Estimated by a model fitted to DFT

- P4/mmm TaRu(111) on F-43m SiC(110): ML-r2SCAN+rVV10 (remark: this method failed a lab check: work of separation) separation work 4.2 J/m²
- Cmcm ScSi(010) on P21/c XeF4(10-2): ML-r2SCAN+rVV10 (remark: this method failed a lab check: work of separation) separation work 8 J/m²
- cubic TbHg(111)/tetragonal CoGa3(100) stack: ML-r2SCAN+rVV10 separation work 2.6 J/m²
- CsCl-type PrCd(100)/rock-salt HoS(100) stack: ML-r2SCAN+rVV10 separation work 1.7 J/m²
- Ni(111)/TiSi-terminated Ti5Si3(10−11) (Mn5Si3 type): ML-r2SCAN+rVV10 (remark: this method has passed no lab check, and failed one on pairs that react) ideal work of separation (W_sep) 4 J/m²
- cubic C(111)/cubic Li2S(111) stack: ML-r2SCAN+rVV10 separation work 0.9 J/m²
- tetragonal TaO2(101)/tetragonal Pt3Ge(101) stack: ML-r2SCAN+rVV10 separation work 3.4 J/m²
- orthorhombic Ta5B6(010)/hexagonal WC(10-10) stack: ML-r2SCAN+rVV10 separation work 5.1 J/m²
- P43212 Cu2S(101) on F-43m BeTe(110): ML-r2SCAN+rVV10 separation work 0.5 J/m²
- monoclinic Ni3Sn4(20-1)/cubic Ge(110) stack: ML-r2SCAN+rVV10 (remark: this method failed a lab check: work of separation) separation work 1.9 J/m²
- tetragonal W5Si3(110)/tetragonal Ta5Si3(110) stack: ML-r2SCAN+rVV10 separation work 5.8 J/m²
- P63/mmc Al5C3N(0001) on P63/mmc AgCoO2(0001): ML-r2SCAN+rVV10 separation work 1.9 J/m²
- tetragonal BaNb4O6(001)/tetragonal KGa3(112) stack: ML-r2SCAN+rVV10 (remark: this method failed a lab check: work of separation) separation work 1.1 J/m²
- anti-ThCr2Si2-type Gd2BiO2(103)/hexagonal Cd(10-10) stack: ML-r2SCAN+rVV10 separation work 0.7 J/m²
- L10 MnPt(101)/tetragonal BaNb4O6(001) stack: ML-r2SCAN+rVV10 separation work 1.7 J/m²
- CuPd(110)/NiSi(011) (MnP type): ML-r2SCAN+rVV10 (remark: this method has passed no lab check, and failed one on pairs that react) ideal work of separation (W_sep) 3.6 J/m²